Formula & Symmetry & System & Method & Remark & Result \\
\hline
a-Si0.9Dy0.1O1.95/In2AsP & - & - & ML-r2SCAN with hybrid band edges & a learned potential made the glass; this method failed a lab check; 4f levels left out & conduction band offset (CBO, the insulator minus the semiconductor) 4.56 eV \\
InGaAs2 (110)–PtSn4 interface & - & - & ML-r²SCAN & - & interfacial energy 0.59 J m⁻² \\
DyLu7H8C4 & P-3m1 & - & ML-HSE06 & 4f levels left out & predicted band gap 0.00 eV \\
NaMoO3(0001) surface & R-3 & - & ML-r²SCAN & - & ionization potential 2.72 eV \\
La3ZnPt2AuAl2 & Amm2 & - & ML-r²SCAN & - & free-carrier plasma frequency 3.33 eV \\
AlP (001)–LaPd3 interface & - & - & ML-r2SCAN with HSE06 band edges & this method failed a lab check & n-type Schottky barrier 0.65 eV \\
GaAs0.625P0.375/In0.1875Ga0.8125As0.5P0.5 on GaAs(001) & - & - & ML-HSE06 + SOC & this method failed a lab check & valence band offset Ev(first layer) − Ev(second layer) 0.09 eV \\
MnV2Zn4In6S17 & P1 & - & ML-r²SCAN & - & hole effective mass 6.5 m0 \\
KPt10As3 & Amm2 & - & ML-r²SCAN & - & modulus of elasticity in shear 48.3 GPa \\
ordered W0.5Mo0.5S2 & P-6m2 & substitutional I impurity at the S site (IS) & ML-r2SCAN+rVV10 with HSE06 band edges & further charges may be stable & (+/0) defect level above the top of the valence band 1.03 eV \\
KBaBi & F-43m & substitutional vanadium impurity at the Bi site & ML-r2SCAN with HSE06 band edges & further charges may be stable & acceptor ionization energy (0/−) 1.19 eV \\
Hf2CrMn3 & R-3m & - & ML-r²SCAN & - & modulus of elasticity in shear 83 GPa \\
MgB2Se4 & I-4 & substitutional Ge impurity at the Se site (GeSe), in the growth that favours it most & ML-r2SCAN+rVV10 with HSE06 band edges & further charges may be stable & formation energy with the Fermi level at midgap 2.75 eV \\
UN & Fm-3m & - & ML-GGA-PBEsol & - & electron-phonon resistivity at 300 K 12.7 uOhm cm \\
NaBr (100)/SiGe (110) stack & - & - & ML-r2SCAN+rVV10 with HSE06 band edges & - & valence band offset Ev(film) − Ev(substrate) -2.78 eV \\
Ba3Tb2O5Cl2 & R-3c & - & ML-r²SCAN & 4f levels left out & predicted band gap 4.18 eV \\